Surrogate-model predictions

{"formula": "polar orthorhombic HfO2", "case": "nearest-neighbor pair of a H interstitial and Na in place of one Hf atom", "xc": "ML-HSE06", "binding energy at E_F = the host's own trapped hole's level [eV]": 0.38}
{"formula": "α-Al2O3", "sg": "R-3c", "case": "Cu_i-Cu_i pair", "xc": "estimated HSE06", "remark": "shallow levels aren't counted", "E_C − ε(+5/+4) [eV]": 7.89}
{"formula": "4H-SiC", "sg": "P63mc", "case": "extra N atom between lattice sites adjacent to the Re_C substitutional defect", "xc": "ML-estimated HSE06", "remark": "shallow levels aren't counted", "0/-1 level, VBM-referenced [eV]": 3.02}
{"formula": "sinoite (Si2N2O)", "case": "complex of substitutional Se on the O sublattice and a N vacancy", "xc": "surrogate HSE06", "association energy for Se_O(0) + v_N(0) → Se_O–v_N(0) [eV]": 0.95}
{"formula": "diamond cubic Si", "case": "interstitial N atom and the Ni interstitial side by side", "xc": "estimated HSE06", "binding energy of the +1 complex [eV]": 0.76}
{"formula": "hexagonal GeO2", "case": "single H interstitial and interstitial H side by side", "xc": "surrogate HSE06", "binding energy for all-neutral constituents [eV]": 3.37}
{"formula": "wurtzite GaN", "sg": "P63mc", "case": "S on N's site next to interstitial vanadium (V, which isn't a vacancy)", "xc": "ML-predicted HSE06", "pair binding energy (positive means attraction) for S_N^+ + vanadium_i^0 + e⁻ ⇌ (S_N-vanadium_i)^0 [eV]": 0.2}
{"formula": "monoclinic Ga2O3", "case": "complex of a vacancy on the Ga sublattice and Mo substituting for Ga at nearest-neighbour separation", "xc": "estimated HSE06", "remark": "shallow levels aren't counted", "energy of the -1/-2 transition above the valence band top [eV]": 2.91}